Sc$_2$MoO$_6$ (P-31m), Sc on the Mo site (Sc$_{Mo}$) by ML-DD-RSH-CAM (remark: further charges may be stable) => (0/+) charge transition level above the VBM 1.4 eV